Surrogate-model predictions

hexagonal Li<sub>3</sub>P(0001)/SiO<sub>2</sub>(001) (P4<sub>1</sub>2<sub>1</sub>2) stack by ML-predicted r²SCAN+rVV10 => W<sub>sep</sub> 2.3 J/m²
orthorhombic Bi<sub>2</sub>GeO<sub>5</sub>(110)/rhombohedral GaBO<sub>3</sub>(10-11) stack by ML-predicted r²SCAN+rVV10 => W<sub>sep</sub> 0.8 J/m²
orthorhombic Ga(001)/tetragonal Rb<sub>2</sub>HgO<sub>2</sub>(101) stack by ML-predicted r²SCAN+rVV10 (remark: this method failed a lab check: work of separation) => W<sub>sep</sub> 0.7 J/m²
cubic YbHg(110)/hexagonal CdSe(11-20) stack by ML-predicted r²SCAN+rVV10 (remark: this method failed a lab check: work of separation) => W<sub>sep</sub> 1.4 J/m²
tetragonal AgTcO<sub>4</sub>(001)/tetragonal K<sub>2</sub>MgH<sub>4</sub>(001) stack by ML-predicted r²SCAN+rVV10 => W<sub>sep</sub> 0.4 J/m²
R-3m NiCl2(0001) on P-3m1 Ba3MgNb2O9(0001) by ML-predicted r²SCAN+rVV10 => W<sub>sep</sub> 0.4 J/m²
orthorhombic YGe(111)/orthorhombic SrNbO<sub>3</sub>(010) stack by ML-predicted r²SCAN+rVV10 => W<sub>sep</sub> 1.8 J/m²
cubic HfW<sub>2</sub>(111)/cubic Mo(111) stack by ML-predicted r²SCAN+rVV10 => W<sub>sep</sub> 5.3 J/m²
hexagonal LaGa<sub>2</sub>(0001)/monoclinic TaTe<sub>2</sub>(20-1) stack by ML-predicted r²SCAN+rVV10 => W<sub>sep</sub> 1.8 J/m²
I4/mmm Pa(101) on Pm-3m Ti3InN(111) by ML-predicted r²SCAN+rVV10 => W<sub>sep</sub> 3.5 J/m²
cubic GdSb(100)/tetragonal TiGa<sub>3</sub>(001) stack by ML-predicted r²SCAN+rVV10 => W<sub>sep</sub> 1.8 J/m²
tetragonal ZnF<sub>2</sub>(100)/cubic SrTiO<sub>3</sub>(110) stack by ML-predicted r²SCAN+rVV10 => W<sub>sep</sub> 2 J/m²
trigonal ZrSe<sub>2</sub>(0001)/cubic BaS(100) stack by ML-predicted r²SCAN+rVV10 => W<sub>sep</sub> 0.4 J/m²
P63/mmc C(0001) on Pmn21 AgCu2PS4(010) by ML-predicted r²SCAN+rVV10 (remark: this method failed a lab check: work of separation) => W<sub>sep</sub> 0.3 J/m²
orthorhombic ZrSi<sub>2</sub>(021)/tetragonal SrGa<sub>4</sub>(101) stack by ML-predicted r²SCAN+rVV10 => W<sub>sep</sub> 1.8 J/m²
cubic GeTe(100)/tetragonal ZnSnAs<sub>2</sub>(100) stack by ML-predicted r²SCAN+rVV10 => W<sub>sep</sub> 0.8 J/m²